Estimates, from a fitted model

For each compound: ML-estimated atomic volume Ω [Å³]; ML-estimated shear modulus μ [GPa]; ML-estimated thermal conductivity [W/(m K)]
Cs2LiPO4: 17.49 16 0.9
ZnCu3SbO6F: 11.45 48 2.9
SmTa4HO12: 11.89 72 1.8
La3BC2Cl2: 20.4 35 9
Lu2O4Sr: 14.02 73 2.6
SrKAs3O9 (space group P-1, #2): 14.78 28 1.9
Fe19P10Cl18: 17.30 26 2.9
CsZr4O3N2H4Br: 15.26 34 2.4